At the ML-r2SCAN level, LaNiAuSn2 (P4/nmm) shows a shear modulus of 36.9 GPa.

According to ML-r2SCAN, Lu6ScBi2 (P-62m) has a shear modulus of 34.3 GPa.

At the ML-r2SCAN level, Li2HfO3 (C2/c) shows a shear modulus of 66 GPa.

According to ML-r2SCAN, La₂Pt₂Cu (Immm) has a shear modulus of 22.1 GPa.

At the ML-r2SCAN+rVV10 level, SmAsS (Pnma) shows a shear modulus of 58 GPa.

At the ML-r2SCAN level, SnTeSe₄ (P2/c) shows a shear modulus of 11.5 GPa.

At the ML-r2SCAN level, MgInAlO₄ (P4₁22) shows a shear modulus of 85 GPa.

According to ML-r2SCAN+rVV10, Sc2TaN3 (Pnma) has a shear modulus of 192 GPa.

At the ML-r2SCAN level, Ca₃Ni₃Ag₄ (I4₁/amd) shows a shear modulus of 28.9 GPa.

At the ML-r2SCAN+rVV10 level, Co₃SrNb₂O₉ (P3̄) shows a shear modulus of 54 GPa.

According to ML-r2SCAN, Al₃CuPt₁₈Rh₂ (P4̄2m) has a shear modulus of 86 GPa.

According to ML-r2SCAN+U, TaFeAsO₆ (P3̄) has a shear modulus of 76 GPa.

At the ML-r2SCAN+rVV10 level, Al₁₇As₁₅ (I4̄3m) shows a shear modulus of 36.4 GPa.

At the ML-r2SCAN level, AcFe2Al9 (P6/mmm) shows a shear modulus of 58 GPa.

According to ML-r2SCAN, Sr₃Cu₂O₅ (P1̄) has a shear modulus of 59 GPa.

At the ML-r2SCAN level, Li₃Mg₂In₃ (Immm) shows a shear modulus of 22.5 GPa.